crystal & space group & theory & result \\
\hline
Y4AsPS2 & P2/m & ML-r²SCAN & ω$_{p}$ 4.73 eV \\
YZr$_{3}$Ti$_{3}$VN$_{8}$ & P6$_{3}$/mmc & ML-r2SCAN, from the Fermi surface & ⟨ħω_p⟩ 2.29 eV \\
Si5Ni4Sn5Pd6 & P21/m & ML-r²SCAN & ω$_{p}$ 4.01 eV \\
Mg$_{9}$TiSiRu & Pm$\bar{3}$n & ML-r²SCAN & ω$_{p}$ 2.83 eV \\
Mg$_{3}$Ti$_{5}$InFe$_{7}$Cu$_{12}$ & P$\bar{6}$m2 & ML-r²SCAN & ω$_{p}$ 2.54 eV \\
HfPd$_{2}$Au & P6$_{3}$/mmc & ML-r²SCAN & ω$_{p}$ 4.44 eV \\
Sr$_{6}$Y$_{3}$Sc$_{3}$Al$_{5}$Ge$_{3}$ & P4mm & ML-r²SCAN & ω$_{p}$ 1.80 eV \\
Sr$_{5}$Rh$_{2}$Ga$_{5}$ & C2/m & ML-r²SCAN & ω$_{p}$ 2.86 eV \\
LuNiGeP & P4/nmm & ML-r²SCAN & ω$_{p}$ 4.49 eV \\
KAgSn$_{3}$ & I4$_{1}$/amd & ML-r²SCAN & ω$_{p}$ 4.38 eV \\
CaMnCo$_{2}$Ge$_{2}$ & Cmmm & ML-r²SCAN & ω$_{p}$ 2.75 eV \\
Sc$_{2}$MnNbCr$_{2}$Ni$_{3}$Pt$_{3}$ & Pmmm & ML-r²SCAN & ω$_{p}$ 3.04 eV \\